Machine-learning estimates, not calculations

compound  functional  remark  W$_{sep}$ [J/m^2]
tetragonal BaTiO$_{3}$(110)/cubic CsCl(110) interface  ML-estimated r2SCAN+rVV10  -  0.76
hexagonal ZrNi$_{3}$(0001)/orthorhombic PbO(100) interface  ML-estimated r2SCAN+rVV10  this method failed a lab check: work of separation  1.26